Crystal & Symmetry & Functional & Shear modulus G [GPa] \\
\hline
NiInSb & F-43m & ML-GGA-PBEsol & 37.4 \\